Machine-learning estimates for real and hypothetical materials:

crystal; symmetry; case; functional; remark; result
AgLaO₈S₂; P4/ncc; -; ML-HSE06; -; ε∞ 2.89
Bi2MgPt2; R-3m; -; ML-r²SCAN+rVV10; -; predicted E_gap 0.00 eV
AlAs/Al0.375Ga0.625Sb on AlAs0.375Sb0.625(001); -; -; ML-HSE06 + spin-orbit coupling; this method failed a lab check; band offset CBM(Al₀.₃₇₅Ga₀.₆₂₅Sb) − CBM(AlAs) 0.48 eV
FNa₅Nd₄O₁₆Sn₄; I-4; -; ML-r²SCAN+rVV10; -; bulk modulus B 106 GPa
LaFeSi2; Cmcm; Fe and Si on each other's sites, charge: 0; ML-r2SCAN; -; formation energy of a close antisite pair 1.36 eV
ScCu; Cmcm; (111) surface; ML-r²SCAN+rVV10; -; vacuum work function 3.76 eV
BiGa₂Sc₅(101); I4/mcm; -; ML-r2SCAN; -; vacuum work function 3.29 eV
BaAgSb(10-10)/YN(100) interface; -; -; ML-r²SCAN+rVV10 with HSE06 band edges; -; band offset VBM(BaAgSb) − VBM(YN) 1.03 eV
La2ScVS6; P21/c; (10-2) surface; ML-r²SCAN+rVV10; -; valence band maximum below the vacuum level 5.28 eV
Ba₄Ca₂Ge₃O₁₂; R-3; -; ML-r2SCAN; -; average linear thermal expansion coefficient at 300 K 12.6 10⁻⁶/K
In₂O₆SrTi(10-14); R-3; from the bulk band edges; ML-HSE06; -; valence band maximum below the vacuum level 7.42 eV
amorphous Si0.6V0.4O2.2 on GaN; -; -; ML-r²SCAN with hybrid band edges; "a learned potential made the glass; this method failed a lab check"; conduction-band offset ΔEc (Si₀.₆V₀.₄O₂.₂ minus GaN) 1.54 eV
ScTi3Si4; Pm; (011) surface; ML-r2SCAN; -; adsorption energy E_ads of H at the r2SCAN level -0.41 eV
Cu₄HfPd; F-43m; Pd–Cu antisite pair, charge: 0; ML-r2SCAN; -; formation energy of a close antisite pair 0.78 eV
largely disordered BaLa on amorphous HfSiO4; -; -; ML-r2SCAN; "a learned potential made the glass; this method failed a lab check"; effective workfunction Φ_eff 3.55 eV
β-AlGa₀.₅In₀.₅O₃–β-Ga₁.₂₅Al₀.₇₅O₃ heterointerface on a (001) β-Al₀.₂₅Ga₁.₇₅O₃ substrate; -; -; an ML model of a dielectric-dependent hybrid + spin-orbit coupling; this method failed a lab check; band offset CBM(β-Al₀.₇₅Ga₁.₂₅O₃) − CBM(β-AlIn₀.₅Ga₀.₅O₃) 0.53 eV
K₂LaTe₄Y(001); P2/m; -; ML-r²SCAN+rVV10; -; surface formation energy 0.45 J/m²
Ga₂Se₂Te; I4₁md; V_Ga; ML-r²SCAN+rVV10 with HSE06 band edges; further charges may be stable; transition level ε(+/0) measured from the VBM 0.48 eV
a-Al₂O₃ with a largely disordered Pb₃Ru metal gate; -; -; ML-r2SCAN; "a learned potential made the glass; this method failed a lab check"; effective workfunction Φ_eff 4.03 eV
Al₄C₂Ge; P2/m; -; ML-r2SCAN; -; formation energy per atom -0.08 eV atom⁻¹
AuRh₃Sc₄(001); Amm2; -; an ML model of the study of adsorption in HSE06 (starting from r²SCAN's structures); -; H₂O adsorption energy (HSE06) -0.73 eV
Cu₃Mo; P6₃/mmc; neutral V_Cu, Cu-rich conditions; ML-r2SCAN; -; formation enthalpy 1.22 eV
Ga₁₂In₁₃Pd₃Y₃Zn₃; I4/mmm; -; ML-r2SCAN; -; formation energy per atom -0.28 eV atom⁻¹
interface between RhO₂ and CdS(0001); -; -; ML-r²SCAN with HSE06 band edges; this method failed a lab check; n-type Schottky barrier height 0.81 eV
Co₂InLa; Pmma; -; ML-r2SCAN; -; plasma frequency 2.67 eV
a-Zr₀.₆₂Ti₀.₃₂Y₀.₀₆O₁.₉₇; -; -; ML-r²SCAN with HSE06's shift; "a learned potential made the glass; this method failed a lab check"; predicted band gap energy by the Tauc method 4.36 eV
Sc3MgPd2; P4/mmm; -; ML-r2SCAN; -; G-modulus 34.7 GPa
In₀.₁₈₇₅Al₀.₁₂₅Ga₀.₆₈₇₅As₀.₅P₀.₅–Al₀.₃₇₅Ga₀.₆₂₅As₀.₆₂₅P₀.₃₇₅ heterointerface on a (001) GaAs substrate; -; -; ML-HSE06 + spin-orbit coupling; this method failed a lab check; band offset VBM(In₀.₁₈₇₅Al₀.₁₂₅Ga₀.₆₈₇₅As₀.₅P₀.₅) − VBM(Al₀.₃₇₅Ga₀.₆₂₅As₀.₆₂₅P₀.₃₇₅) 0.06 eV
Al₄MoTe₄(110); I4/m; -; ML-RPBE; -; RPBE adsorption energy of H 0.09 eV
Ge₂Pd₂Si; Pmmn; -; ML-r2SCAN; -; predicted E_gap 0.00 eV
a-GeYOxNy (Ge:Y = 85:15, O:N = 38:62); -; -; ML-r²SCAN with HSE06's shift; "a learned potential made the glass; this method failed a lab check"; predicted band gap energy by the Tauc method 3.28 eV
RuSe₂(100)/SiC(110) (F-43m) interface, fit 2; -; -; ML-r²SCAN+rVV10 with HSE06 band edges; -; band offset VBM(RuSe₂) − VBM(SiC) 0.16 eV